Estimates for ideal, clean interfaces

Pm-3m ZrRu(100) on Fm-3m NaBr(100) | ML-predicted r²SCAN+rVV10 (remark: this method failed a lab check: work of separation) | work of separation: 0.81 J m⁻²
AlGaAs2(001) [zincblende (100)] on NiO(100) | ML-predicted r²SCAN+rVV10 | work of separation: 1.02 J m⁻²
Ti5Si4(001) on Pd13Te3(100) | ML-predicted r²SCAN+rVV10 | work of separation: 4.4 J m⁻²
Nb3Te(111) on Tm(10-11) | ML-predicted r²SCAN+rVV10 | work of separation: 3.02 J m⁻²
Li(111) on Y5Ge3(0001) | ML-predicted r²SCAN+rVV10 | work of separation: 1.52 J m⁻²
N-ended tungsten carbide-type TaN(0001)–Pb(111) interface | ML-predicted r²SCAN+rVV10 (remark: this method has passed no lab check, and failed one on pairs that react) | work of separation: 1.61 J m⁻²
TaB(101)–RuAl(110) interface | ML-predicted r²SCAN+rVV10 (remark: this method has passed no lab check, and failed one on pairs that react) | work of separation: 4.1 J m⁻²
Fm-3m Al(111) on Cmc21 Ge2ON2(110) | ML-predicted r²SCAN+rVV10 (remark: this method failed a lab check: work of separation) | work of separation: 2.09 J m⁻²
YGe(001) on Ba2SnO4(001) | ML-predicted r²SCAN+rVV10 (remark: this method failed a lab check: work of separation) | work of separation: 0.91 J m⁻²
SrIn2O4(001) on CaO(100) | ML-predicted r²SCAN+rVV10 | work of separation: 1.35 J m⁻²
Pnma PtGe(001) on I41/a SrMoO4(001) | ML-predicted r²SCAN+rVV10 (remark: this method failed a lab check: work of separation) | work of separation: 0.52 J m⁻²
SrSn(010) on Co2B(211) | ML-predicted r²SCAN+rVV10 | work of separation: 1.84 J m⁻²
MoN(10-10) on SrS2(112) | ML-predicted r²SCAN+rVV10 (remark: this method failed a lab check: work of separation) | work of separation: 1.2 J m⁻²
MgCl2(0001) on SiC2N4(111) | ML-predicted r²SCAN+rVV10 | work of separation: 0.33 J m⁻²
CoSn2(100) on WC(10-11) | ML-predicted r²SCAN+rVV10 | work of separation: 2.6 J m⁻²
BaCu4S3(010) on KrF2(101) | ML-predicted r²SCAN+rVV10 | work of separation: 2.45 J m⁻²
TbTe(100) on Be(0001) | ML-predicted r²SCAN+rVV10 | work of separation: 1.3 J m⁻²
LiPb(01-12) on WN(10-10) | ML-predicted r²SCAN+rVV10 | work of separation: 1.13 J m⁻²
AuZn(100) on CdAs2O6(10-12) | ML-predicted r²SCAN+rVV10 (remark: this method failed a lab check: work of separation) | work of separation: 2.01 J m⁻²
I4/mcm BaTe2(100) on Fm-3m PbTe(100) | ML-predicted r²SCAN+rVV10 | work of separation: 0.46 J m⁻²
body-centered cubic W(100) on AlF3(11-20) | ML-predicted r²SCAN+rVV10 (remark: this method failed a lab check: work of separation) | work of separation: 1.04 J m⁻²
Nb(110) on TiSi(210) | ML-predicted r²SCAN+rVV10 | work of separation: 3.74 J m⁻²
tetragonal PbTiO3(100) on Dy2O2Te(103) | ML-predicted r²SCAN+rVV10 | work of separation: 1.67 J m⁻²
Gd2BiO2(001) on RbN3(001) | ML-predicted r²SCAN+rVV10 (remark: this method failed a lab check: work of separation) | work of separation: 1.53 J m⁻²
HoMg(100) on Sr3Sn2O7(100) | ML-predicted r²SCAN+rVV10 (remark: this method failed a lab check: work of separation) | work of separation: 1.72 J m⁻²
MgB2(0001) on La2O2S(0001) | ML-predicted r²SCAN+rVV10 (remark: this method failed a lab check: work of separation) | work of separation: 1.39 J m⁻²
Co2MnGa(110) on PdCoO2(01-12) | ML-predicted r²SCAN+rVV10 | work of separation: 2.77 J m⁻²
RuAl(100) on CuAl(001) | ML-predicted r²SCAN+rVV10 | work of separation: 4.68 J m⁻²
SiSe2(010) on InGaAs2(100) [zincblende (110)] | ML-predicted r²SCAN+rVV10 | work of separation: 0.21 J m⁻²
CuSbS2(001) on NaBr(100) | ML-predicted r²SCAN+rVV10 | work of separation: 0.25 J m⁻²
Pd(001) on PbWO4(101) (scheelite structure) | ML-predicted r²SCAN+rVV10 (remark: this method failed a lab check: a work of adhesion's change between two substrates) | work of separation: 0.91 J m⁻²
B-ended YB2(0001)–Au(001) interface | ML-predicted r²SCAN+rVV10 (remark: this method has passed no lab check, and failed one on pairs that react) | work of separation: 3.32 J m⁻²